Compound & Symmetry & System & Method & Isotopically pure κ$_{ph}$ [W m-1 K-1] \\
\hline
Be8GeSi2As2Se7 & P-4m2 & at 300 K & ML-r2SCAN+rVV10 & 95 \\
Zn$_2$Sn$_2$GeS$_8$ & P6$_3$/mmc & at a temperature of 300 K & ML-r²SCAN & 4.7 \\
KCaReO5 & Cmcm & at 300 K & ML-r²SCAN & 1.73 \\
Sr$_3$P$_2$O$_8$ & R$\bar{3}$c & at a temperature of 300 K & ML-r2SCAN+rVV10 & 1.49 \\
Ba$_6$RhN$_2$Br$_3$ & C2/m & at a temperature of 300 K & ML-r2SCAN+rVV10 & 1.18 \\
CuBTe$_2$ & I$\bar{4}$2d & at a temperature of 300 K & ML-r2SCAN+rVV10 & 12.2 \\
MgAsSe & P21/c & at 300 K & ML-r²SCAN & 6.0 \\
Mg2Zn3SeO4 & I-4m2 & at 300 K & ML-r²SCAN & 20.3 \\
Li49BeHgBi7Te16 & R-3 & at 300 K & ML-r²SCAN & 1.31 \\
GaB(PO4)2 & C2 & at 300 K & ML-r²SCAN & 4.9 \\
Ag2Sb2S5 & P-1 & at 300 K & ML-r2SCAN+rVV10 & 0.69 \\
CsLaTe$_2$ & R$\bar{3}$m & at a temperature of 300 K & ML-r2SCAN+rVV10 & 2.12 \\